Q: What does ML-HSE06+SOC give for the In0.625Ga0.375As0.9375P0.0625–Al0.8125Ga0.1875As0.6875Sb0.3125 heterointerface grown on InAs0.8125P0.1875(001) (remark: this method failed a lab check)?
A: The hole barrier from In0.625Ga0.375As0.9375P0.0625 into Al0.8125Ga0.1875As0.6875Sb0.3125 is 0.0 eV.

Task: estimate the ML-HSE06+SOC result for the AlP1−xSbx (x = 0.1875)–InxGa1−xP (x = 0.3125) heterointerface grown on GaAs(001) (remark: this method failed a lab check).
Answer: hole barrier from AlP0.8125Sb0.1875 into In0.3125Ga0.6875P 0.0 eV

Q: What does ML-HSE06+SOC give for In0.375Al0.3125Ga0.3125P/Ge0.875Sn0.125 on ZnS0.4Te0.6(110) (remark: this method failed a lab check)?
A: The hole barrier from In0.375Al0.3125Ga0.3125P into Ge0.875Sn0.125 is -1.2 eV.

Task: estimate the ML-HSE06+SOC result for the Al0.125Ga0.875As0.625Sb0.375–In0.8125Al0.1875As0.0625P0.9375 heterointerface grown on InP(001) (remark: this method failed a lab check).
Answer: hole barrier from Al0.125Ga0.875As0.625Sb0.375 into In0.8125Al0.1875As0.0625P0.9375 0.8 eV

Q: What does ML-HSE06+SOC give for the Ge1−xSnx (x = 0.125)–Si1−xGex (x = 0.625) heterointerface grown on Ge0.9Sn0.1(001) (remark: this method failed a lab check)?
A: The hole barrier from Ge0.875Sn0.125 into Si0.375Ge0.625 is 0.3 eV.

Q: What does ML-HSE06+SOC give for the In0.25Ga0.75As0.625Sb0.375–HgxMg1−xTe (x = 0.4375) heterointerface grown on CdS0.1875Te0.8125(110) (remark: this method failed a lab check)?
A: The hole barrier from In0.25Ga0.75As0.625Sb0.375 into Hg0.4375Mg0.5625Te is 0.7 eV.

Task: estimate the ML-HSE06+SOC result for In0.1875Al0.3125Ga0.5As/Zn0.25Cd0.625Mg0.125S on In0.625Al0.375P(001) (remark: this method failed a lab check).
Answer: hole barrier from In0.1875Al0.3125Ga0.5As into Zn0.25Cd0.625Mg0.125S 1.4 eV

Q: What does ML-HSE06+SOC give for the GaAs1−xPx (x = 0.1875)–InxGa1−xP (x = 0.3125) heterointerface grown on AlAs(001) (remark: this method failed a lab check)?
A: The hole barrier from GaAs0.8125P0.1875 into In0.3125Ga0.6875P is 0.3 eV.